Estimates, from a fitted model

For each compound: ML-estimated thermal conductivity k [W/(m K)]; ML-estimated bulk modulus [GPa]; ML-estimated formation enthalpy [eV per atom]; ML-estimated Young's modulus [GPa]
KPr(GeO3)2 is 2.25 83 -2.53 107
Zn$_3$Se$_2$S is 7.3 70 -0.93 81
KAg5Te3 is 0.210 36.1 -0.33 29.5
K$_2$Ca$_2$Ti$_3$O$_9$ is 2.27 105 -3.16 152
VNiSb is 5.1 119 -0.26 140
Ga$_2$GeSb$_2$ is 7.5 62 -0.18 85
NbCd$_2$P$_{12}$ is 3.06 65 -0.23 92
Ca2TlCl5 is 1.00 21.2 -2.32 26.4